Machine-learning estimates for materials that may not exist (not calculations).

amorphous In53Zn38Mg9 oxide / ML-r²SCAN+rVV10 (remark: a learned potential made the glass) / ρ 6.2 g/cc